Machine-learning estimates, not calculations

{"compound": "corundum (Al2O3)", "system": "C on O's site next to Cu on Al's site", "method": "estimated HSE06", "remark": "shallow levels aren't counted", "+2/+1 ionization level above the VBM [eV]": 2.81}
{"compound": "bulk hexagonal BN", "system": "single Co interstitial with O occupying one N site as its nearest neighbour", "method": "ML-estimated HSE06", "remark": "shallow levels aren't counted", "ε(+1/0) − E_V [eV]": 3.41}
{"compound": "ZrO2", "space_group": "P42/nmc", "system": "Hf in interstitial configuration in charge state +4, tetragonal", "method": "ML-r2SCAN", "hopping barrier for long-range diffusion [eV]": 2.76}
{"compound": "C", "space_group": "Fd-3m", "system": "Na interstitial paired with As on the C sublattice at nearest-neighbour distance", "method": "ML-HSE06", "remark": "shallow levels aren't counted", "transition level above valence band (+2/+1) [eV]": 3.44}
{"compound": "monoclinic HfO2", "space_group": "P21/c", "system": "arsenic replacing an oxygen atom next to lithium replacing a hafnium atom", "method": "ML-estimated HSE06", "remark": "shallow levels aren't counted", "-3/-4 level, VBM-referenced [eV]": 3.62}
{"compound": "beta-SiC", "system": "single P atom replacing Si paired with a single Te atom replacing Si at nearest-neighbour distance", "method": "ML-HSE06", "remark": "shallow levels aren't counted", "E(+3/+2) − E_VBM [eV]": 1.84}
{"compound": "ZnSe", "system": "Zn-site W with an adjacent Zn vacancy in the -2 charge state, zinc-blende", "method": "ML-estimated HSE06", "migration energy [eV]": 1.8}
{"compound": "2H-WS2", "system": "Ta substituting for W adjacent to B on the W sublattice", "method": "surrogate HSE06", "remark": "shallow levels aren't counted", "-2/-3 level, VBM-referenced [eV]": 1.16}